Estimated by a model fitted to DFT

According to surrogate r²SCAN+rVV10, a HfSe2 (0001) (P-3m1)/Mg2Si (110) (Fm-3m) junction has a work of separation of 0.48 J/m². According to surrogate r²SCAN+rVV10, an YPt2 (110) (Fd-3m)/Mo2B (101) (I4/mcm) junction has a work of separation of 4.63 J/m². At the surrogate r²SCAN+rVV10 level, a PrSF (001) (P4/nmm)/CaSnO3 (010) (Pnma) junction shows a work of separation of 1.43 J/m². At the surrogate r²SCAN+rVV10 level, a V2B3 (111) (Cmcm)/Sb2Te (0001) (P-3m1) junction shows a work of separation of 1.28 J/m². According to surrogate r²SCAN+rVV10, a ScNi2 (110) (Fd-3m)/Nb (100) (Im-3m) junction has a work of separation of 4.64 J/m². According to surrogate r²SCAN+rVV10, an Al (111) (Fm-3m)/IrGe (011) (Pnma) junction has a work of separation of 2.55 J/m². According to surrogate r²SCAN+rVV10, a Co2FeAl (110) (Fm-3m)/CaCN2 (11-20) (R-3m) junction (remark: this method failed a lab check: work of separation) has a work of separation of 0.82 J/m². At the surrogate r²SCAN+rVV10 level, a Rh (100) (Fm-3m)/InS (100) (Pnnm) junction (remark: this method failed a lab check: work of separation) shows a work of separation of 2.4 J/m². According to surrogate r²SCAN+rVV10, a Ge2Sb2Te5 (0001) (P-3m1)/HfO2 (101) (P42/nmc) junction has a work of separation of 0.35 J/m². At the surrogate r²SCAN+rVV10 level, a ScB12 (111) (Fm-3m)/TlI (001) (Cmcm) junction (remark: this method failed a lab check: work of separation) shows a work of separation of 0.66 J/m². According to surrogate r²SCAN+rVV10, a Mo2C (010) (Pbcn)/KInTe2 (110) (I4/mcm) junction (remark: this method failed a lab check: work of separation) has a work of separation of 1.82 J/m². At the surrogate r²SCAN+rVV10 level, a HfC (100) (Fm-3m)/NbRh3 (110) (Pm-3m) junction shows a work of separation of 3.19 J/m². According to surrogate r²SCAN+rVV10, P21/m HfSe3(10-1) on Pca21 ZrO2(100) has a work of separation of 0.85 J/m². According to surrogate r²SCAN+rVV10, a Hf5Si3 (10-10) (P63/mcm)/FePt (001) (P4/mmm) junction has a work of separation of 5.2 J/m². According to surrogate r²SCAN+rVV10, Cmc21 Sr2Nb2O7(010) on Pnma Ca2SiO4(100) has a work of separation of 1 J/m². At the surrogate r²SCAN+rVV10 level, a NaErS2 (0001) (R-3m)/Cu2HgSiSe4 (010) (Pmn21) junction shows a work of separation of 0.34 J/m².